Estimates for ideal, clean interfaces

| formula | method | remark | result |
|---|---|---|---|
| Pm-3m LaPd3(100) on P6/mmm MgB2(10-11) | ML-r2SCAN+rVV10 | - | work of separation (WoS) 3.23 J m⁻² |
| CuZn(110)/VSi₂(112̄1) interface | ML-r2SCAN+rVV10 | this method has passed no lab check, and failed one on pairs that react | interfacial cleavage energy 2.3 J m⁻² |
| Fm3̄m PtSn₂(111) on a P6₃/mmc Zr₂N₂S(0001) substrate | ML-r2SCAN+rVV10 | this method failed a lab check: work of separation | work of separation (WoS) 0.72 J m⁻² |
| R3̄ Pd₂₀Te₇(112̄0) on an I4/mmm La₂BiO₂(101) substrate | ML-r2SCAN+rVV10 | - | work of separation (WoS) 1.49 J m⁻² |
| P6₃/mmc Ta₂GaC(0001) on a P3̄m1 Sb₂Te(0001) substrate | ML-r2SCAN+rVV10 | - | work of separation (WoS) 1.95 J m⁻² |
| I4/mcm Zr₂Ni(110) on a P6₃mc CdBr₂(0001) [4H polytype] substrate | ML-r2SCAN+rVV10 | this method failed a lab check: work of separation | work of separation (WoS) 1.25 J m⁻² |
| Im3̄m W(110) on a P6₃/mmc InGaO₃(0001) substrate | ML-r2SCAN+rVV10 | this method failed a lab check: work of separation | work of separation (WoS) 2.53 J m⁻² |
| R3̄m PdCoO₂(011̄2) on an I4/mmm Sr₄P₂O(110) substrate | ML-r2SCAN+rVV10 | this method failed a lab check: work of separation | work of separation (WoS) 1.06 J m⁻² |
| Pnma Ni2Si(101) on Fm-3m Li2Se(111) | ML-r2SCAN+rVV10 | this method failed a lab check: work of separation | work of separation (WoS) 0.87 J m⁻² |
| P6₃22 Ni₃N(112̄1) on a P4/nmm LaCuOSe(101) substrate | ML-r2SCAN+rVV10 | this method failed a lab check: work of separation | work of separation (WoS) 1.58 J m⁻² |
| CuAu(101)/W₂C(111) interface | ML-r2SCAN+rVV10 | this method has passed no lab check, and failed one on pairs that react | interfacial cleavage energy 2.97 J m⁻² |
| I4₁/a CaWO₄(001) on a P1̄ HfZrO₄(001) [baddeleyite (001)] substrate | ML-r2SCAN+rVV10 | - | work of separation (WoS) 2.35 J m⁻² |